Neural-network predictions (not calculations)

an ML model of a learned potential run on melt-quenched amorphous Ga–Ge–As–Te (5 at.% Ga, 18 at.% Ge, 23 at.% As and 54 at.% Te) finished: density = 5.2 g/cm³
an ML model of a learned potential run on melt-quenched amorphous Si-Ta-Y-O-N (cation ratio Si:Ta:Y = 57:39:4, N/(N+O) = 0.17) finished: density = 4.5 g/cm³
an ML model of a learned potential run on melt-quenched amorphous Ge–Te–Se–S (38 at.% Ge, 24 at.% Te, 17 at.% Se and 21 at.% S) finished: density = 4.3 g/cm³
an ML model of a learned potential run on melt-quenched amorphous Te0.56Al0.33Ta0.11Ox finished: density = 4.5 g/cm³
an ML model of a learned potential run on amorphous Sb oxynitride with 35% N finished: density = 5.1 g/cm³
an ML model of a learned potential run on amorphous Si96Y4 oxynitride with 36% N finished: density = 2.7 g/cm³
an ML model of a learned potential run on amorphous Ge26Si20Sb11S36Se7 finished: density = 3.2 g/cm³
an ML model of a learned potential run on melt-quenched amorphous Si–Sb–Se (13 at.% Si, 9 at.% Sb and 78 at.% Se) finished: density = 4.0 g/cm³
an ML model of a learned potential run on amorphous Mg42Si34Ti24 oxynitride with 32% N finished: density = 3.2 g/cm³
an ML model of a learned potential run on amorphous Si16Ge14Sb70 finished: density = 5.3 g/cm³
an ML model of a learned potential run on melt-quenched amorphous Ge–As–S (25 at.% Ge, 38 at.% As and 37 at.% S) finished: density = 3.7 g/cm³
an ML model of a learned potential run on melt-quenched amorphous Ge-Y-O-N (cation ratio Ge:Y = 56:44, N/(N+O) = 0.38) finished: density = 4.7 g/cm³
an ML model of a learned potential run on melt-quenched amorphous Ge–As–Sb (21 at.% Ge, 20 at.% As and 59 at.% Sb) finished: density = 5.6 g/cm³
an ML model of a learned potential run on melt-quenched amorphous Si0.74Y0.11Sr0.08Al0.07Ox finished: density = 2.7 g/cm³
an ML model of a learned potential run on melt-quenched amorphous La0.73Si0.15Al0.12Ox finished: density = 5.4 g/cm³
an ML model of a learned potential run on melt-quenched amorphous Ga–Ge–As–Te–S (7 at.% Ga, 9 at.% Ge, 27 at.% As, 37 at.% Te and 20 at.% S) finished: density = 4.7 g/cm³
an ML model of a learned potential run on amorphous Si73Y14Mo13 oxynitride with 39% N finished: density = 3.4 g/cm³
an ML model of a learned potential run on melt-quenched amorphous Ge–As–S (50 at.% Ge, 22 at.% As and 28 at.% S) finished: density = 4.2 g/cm³
an ML model of a learned potential run on amorphous Mg74Al20Ta6 oxide finished: density = 3.5 g/cm³
an ML model of a learned potential run on melt-quenched amorphous Si0.67Mg0.25Ti0.08Ox finished: density = 2.4 g/cm³
an ML model of a learned potential run on melt-quenched amorphous Y0.58Si0.32Ti0.1Ox finished: density = 4.2 g/cm³
an ML model of a learned potential run on melt-quenched amorphous As–S (58 at.% As and 42 at.% S) finished: density = 3.4 g/cm³
an ML model of a learned potential run on melt-quenched amorphous Si0.63Mg0.24Ti0.13Ox finished: density = 2.5 g/cm³
an ML model of a learned potential run on amorphous As98Ge2 oxide finished: density = 3.5 g/cm³
an ML model of a learned potential run on amorphous As45Ti41Y14 oxynitride with 25% N finished: density = 4.5 g/cm³
an ML model of a learned potential run on amorphous Ga14As4Te69Se13 finished: density = 5.4 g/cm³
an ML model of a learned potential run on melt-quenched amorphous Si0.42La0.33Al0.25Ox finished: density = 3.9 g/cm³
an ML model of a learned potential run on melt-quenched amorphous Si–As–Se (13 at.% Si, 28 at.% As and 59 at.% Se) finished: density = 3.7 g/cm³
an ML model of a learned potential run on amorphous Y43Sr33Si24 oxide finished: density = 4.3 g/cm³
an ML model of a learned potential run on amorphous Si21Ge12Se46S21 finished: density = 2.9 g/cm³
an ML model of a learned potential run on melt-quenched amorphous Al0.37Ta0.35Si0.28Ox finished: density = 4.3 g/cm³
an ML model of a learned potential run on melt-quenched amorphous Ge–Sb–Te–Se (38 at.% Ge, 11 at.% Sb, 24 at.% Te and 27 at.% Se) finished: density = 5.2 g/cm³